Throughout this document, values are a machine-learned model's estimates of what the named functional would produce, not calculations or measurements. Some random noise has been added.

The table lists the ML-predicted HSE06 binding energy (neutral pair relative to its separate neutral parts, positive if bound) for a pair of adjacent defects in litharge-type SnO comprising substitutional Cl on the O site and substitutional Nb on the Sn site as 0.0 eV.
Turning to the nearest-neighbour pair of an interstitial Li atom and Mg occupying one Sn site in litharge-type SnO, the ML-predicted HSE06 binding energy (drop in energy from two distant neutral defects to one neutral pair) amounts to 1.1 eV.
In ML-predicted r2SCAN, the interface segregation energy (lowest-energy interface site minus semiconductor bulk site) associated with a single Ag interstitial sitting between the Gd (hcp) film and the Si(001) surface (remark: an idealized interface) is about -1.58 eV.
[ML-predicted HSE06] The defect-defect binding energy for a complex of the Zr interstitial and one La atom in place of a host Si atom at nearest-neighbour separation in SiGe, ordered as zinc blende (the real alloy is random) (remark: all defects neutral) is about 2.4 eV.
ML-predicted HSE06 neutral binding energy (referenced to the two isolated neutral defects, positive if pairing is favoured) for one Cr atom in an interstitial position and substitutional Nb on the Si site side by side in SiGe: about 1.3 eV.
The value we adopt for the ML-predicted HSE06 total binding energy (energy released on assembling the neutral cluster from isolated neutral defects) of a complex of one vacancy and one As and two P on adjoining lattice sites in Ge is 4.3 eV.
For the vacancy-dopant cluster AsGa3V in silicon, ML-predicted HSE06 gives the overall cluster binding energy (all species neutral, positive when more stable than the fully separated parts) as 5.55 eV.
The ML-predicted r2SCAN number for the segregation energy of interstitial Ti in the interfacial region of Ti2In5/Si(111) (remark: an idealized interface) is about -1.0 eV.
The predicted stepwise interstitial binding energy for a single Nb interstitial bound to a vacancy decorated with two Bi on adjacent substitutional sites in Ge (Fd-3m) (remark: all defects neutral), using ML-predicted HSE06, is 1.9 eV.
The ML-predicted r2SCAN+rVV10 result for the work of separation (relaxed separated slabs minus the joined interface, per unit area, with the impurity on its preferred side) of an overlayer of Zn(0001) on Ti-ended 211 MAX-type Ti2AlC(0001) with 8.9e14 atoms/cm² of Cr at the buried interface (remark: this method has passed no lab check, and failed one on pairs that react) is 3.6 J/m².
Note that the ML-predicted HSE06 incremental interstitial binding energy for one C atom in an interstitial position added to the InV complex in Ge (remark: all defects neutral) is about 4.4 eV.
In this work, the neutral binding energy (referenced to the two isolated neutral defects, positive if pairing is favoured) for the 1NN complex of a single B atom replacing Ca with one Pt atom in an interstitial position in fluorite CaF2 at the ML-predicted HSE06 level is about 2.7 eV.
The pair binding energy (energy of the isolated neutral defects minus that of the neutral pair) that ML-predicted HSE06 assigns to a defect pair in α-Al2O3 with Hf at an interstitial site next to the Si_Al substitutional defect is about 1.9 eV.
This section concerns an extra Li atom between lattice sites as a nearest neighbour of Sc occupying one Si site in SiGe, ordered as zinc blende (the real alloy is random), whose binding energy (separated minus paired, all defects neutral) in ML-predicted HSE06 is about 1.43 eV.
For interstitial Fe as a nearest neighbour of interstitial Ag in SiGe, ordered as zinc blende (the real alloy is random), we find the ML-predicted HSE06 pair binding energy (neutral charge states, negative if unbound) to be 0.4 eV.
Estimated segregation energy (energy change on moving the dopant from inside the semiconductor to its most stable interface site) for the Zn interstitial at the interface between amorphous Hf0.5Zr0.5O1.45N0.36 and Si(001) (remark: an idealized interface; a learned potential made the glass) (ML-predicted r2SCAN): about -1.6 eV.
